# Output of a DFT surrogate for materials that may not exist (not first-principles results)

amorphous La53Sb35Ta12 oxynitride with 22% N
functional: an ML model of a learned potential
density: 6.0 g/cc

Zn2AlMgO6 (Cm)
functional: ML-HSE06
optical dielectric constant: 3.3

NbScO4 (I4_1/a)
functional: ML-r2SCAN
CBM effective mass: 3 m₀

In0.875Al0.125As0.3125P0.6875/GaSb heterojunction, (001) orientation, at the in-plane lattice constant of InP
functional: ML-HSE06 with spin–orbit coupling
remark: this method failed a lab check
CBO (GaSb relative to In0.875Al0.125As0.3125P0.6875): 0.5 eV

Zr2NiO5 (Cmmm), Ag_i defect
functional: an ML model of the study of a defect (r2SCAN, against HSE06's band edges, with one trapped carrier's self-interaction removed)
remark: further charges may be stable
defect formation energy E_f (E_F at midgap, most favorable chemical potentials): 2.4 eV

Hg3Sn9Ca4Te16 (I4_1md)
functional: ML-r2SCANh
low-frequency dielectric constant: 96

C15Cl8F2O (Pmn2_1)
functional: ML-HSE06
predicted band gap E_g: 3.5 eV

YNbGa6 (P4/mmm)
functional: ML-r2SCAN
plasma frequency: 4.3 eV

Ba3Al2As4 (C2/c)
functional: ML-PBEsol
bulk modulus B_0: 42 GPa

(1 1 0) Ir2TaZr surface (Fm-3m)
functional: ML-r2SCAN
E_ads(F) from r2SCAN: -2.1 eV

MoS2 (P6_3/mmc), Fe_Mo defect
functional: ML-HSE06
remark: further charges may be stable
transition level ε(−/0) measured from the VBM: 0.5 eV

Mo2B/Ga2AsP(110)
functional: ML-r2SCAN with HSE06 band edges
remark: this method failed a lab check
φ_Bn: 0.9 eV

β-Ga1.25Al0.75O3/β-Al0.25In0.25Ga1.5O3 heterojunction, (001) orientation, at the in-plane lattice constant of β-Ga2O3
functional: an ML model of a dielectric-dependent hybrid with spin–orbit coupling
remark: this method failed a lab check
CBO (β-Al0.25In0.25Ga1.5O3 relative to β-Al0.75Ga1.25O3): -0.6 eV

TiBi2 (P6/mmm), Bi migration by the vacancy mechanism, path: the easiest
functional: ML-r2SCAN on a learned potential's paths
migration energy: 0.5 eV

melt-quenched amorphous 43.9Al2O3·47.5MgO·8.6TiO2
functional: ML-r2SCAN
remark: a learned potential made the glass
predicted E_gap (incl. tail states): 3.4 eV

C26H22N4O4 (P-1)
functional: ML-r2SCAN+rVV10
bulk modulus B_0: 14 GPa

tetragonal Ga2AsP(112) [zincblende (110)]/rhombohedral RbErS2(10-14) heterojunction, lattice match 2
functional: ML-r2SCAN+rVV10 with HSE06 band edges
remark: 4f levels left out
VBO (Ga2AsP relative to RbErS2): 1.2 eV

KPuP2O8 (C2/m)
functional: ML-r2SCAN
low-frequency dielectric constant: 9

CrScEr2S6 (P2_1/c)
functional: ML-r2SCAN
remark: without LO-TO splitting
highest-frequency Γ mode without LO–TO splitting: 366 cm⁻¹

RaCO3 (P2_1/m)
functional: ML-HSEsol
low-frequency dielectric constant: 9

Rb6Sr3Zr2Sn2O13 (I4cm)
functional: ML-r2SCAN
optical dielectric constant: 3.6

Y8Sb4Te2SeS (P4/mmm)
functional: ML-r2SCAN+rVV10
predicted band gap E_g: 0.0 eV

tetragonal CdGeAs2(110)/orthorhombic AlGaN2(010) [wurtzite (10-10)] heterojunction
functional: ML-r2SCAN+rVV10 with HSE06 band edges
VBO (CdGeAs2 relative to AlGaN2): 2.0 eV

Sc10SiSbTe8 (Pmc2_1)
functional: ML-r2SCAN+rVV10, from the Fermi surface
direction-averaged plasma frequency: 2.4 eV

melt-quenched amorphous Ge19Si18Sb19Te44
functional: ML-r2SCAN+rVV10
remark: a learned potential made the glass
density: 5.1 g/cc

YPSe3 (P-1)
functional: ML-r2SCAN and r2SCAN+rVV10
optical dielectric constant: 6.8

crystalline AlNb/a-HfO2, with 2 O/nm² at the interface
functional: ML-r2SCAN
remark: a learned potential made the glass; this method failed a lab check
EWF: 3.8 eV

Ir3Mg/a-SiO2
functional: ML-r2SCAN
remark: a learned potential made the glass
work of separation with slabs frozen at the interface geometry: 1.3 J/m2

Fddd RuAl2(101) on R-3m Ca2Pt3O8(0001)
functional: ML-r2SCAN+rVV10
remark: this method failed a lab check
work of separation per unit area: 3.0 J/m2

Al0.3125In0.6875As/In0.0625Al0.5Ga0.4375As0.6875Sb0.3125 heterojunction, (001) orientation, at the in-plane lattice constant of InAs
functional: ML-HSE06 with spin–orbit coupling
remark: this method failed a lab check
VBO (In0.6875Al0.3125As relative to In0.0625Al0.5Ga0.4375As0.6875Sb0.3125): -0.3 eV

V3Cu6Sn2Bi7 (P-6m2), (0001) surface
functional: ML-r2SCAN+rVV10
γ_surf: 0.6 J/m2

ZnS (P3_221), Li_Zn defect
functional: an ML model of the study of a defect (r2SCAN+rVV10, against HSE06's band edges)
remark: further charges may be stable
defect formation energy E_f (E_F at midgap, most favorable chemical potentials): -0.2 eV